Estimates, from a fitted model

For each compound: ML-estimated bulk modulus [gigapascals]; ML-estimated volume per atom [Å³]; ML-estimated enthalpy of formation [eV per atom]; ML-estimated Vickers hardness [HV]; ML-estimated θ_D [K]
Pt3BaB | 140 17.2 -0.67 520 231
RbMn2S3Se | 29 24 -0.94 194 224
BaFe2Si2 | 71 19.4 -0.36 604 355
H2Mg(CO3)2 | 50 9.4 -1.75 314 531
GaHoO3 | 190 11.6 -3.14 1247 495
Fe2Cl | 50 16.0 -0.46 256 260
Ir2Se3 | 130 18.2 -0.37 597 281
Rb2SiAs4O13 | 56 14.6 -1.85 516 390
Mn3N | 150 10.9 -0.31 950 484
Cr6Se (#53) | 130 12.7 -0.11 680 439
Co3Ge5InGa3 | 110 15.7 -0.20 563 355
YbGdO3 | 150 13.9 -3.77 904 388
Os4ScP12 | 190 15.0 -0.62 1240 528
SnZn2Cl2O9 | 36 14.6 -0.77 230 284
CdZn2KF7 | 68 13.6 -2.68 225 336
Cr2Al9Eu | 90 17.1 -0.24 440 462
Ga6Te2S | 45 23 -0.36 203 225
ZnRbCl3 | 16 28 -1.84 65 174
Fe1.05Te0.9S0.1 | 37 21 -0.18 200 199
BaGeP2 | 50 26 -0.72 533 270
RuN2 | 340 8.6 0.26 2993 709
SrRbF3 | 43 20 -3.67 89 295
In0.9Sn0.1Te | 32 32 -0.39 137 166
InO2 | 190 12.0 -1.53 847 430